ML-r²SCAN with HSE06 band edges gives the RhSn2/InGaP2(110) contact (remark: this method failed a lab check) an electron barrier of 0.9 eV.
ML-r²SCAN with HSE06 band edges predicts that the ZrAg/SiGe(110) contact (remark: this method failed a lab check) has an electron barrier of 0.6 eV.
ML-r²SCAN with HSE06 band edges predicts that the HfW2/AlN(10-10) contact (remark: this method failed a lab check) has an electron barrier of 2.7 eV.
ML-r²SCAN with HSE06 band edges predicts that the AuAl2/CdSe(0001) contact (remark: this method failed a lab check) has an electron barrier of -0.4 eV.